These calculated values have been blurred a little, so none is exact

4H-SiC, O_i–Cl_C complex by approximate DFT-HSE06 => E_b (> 0 is attractive) for Fermi energy at the conduction band edge 1.46 eV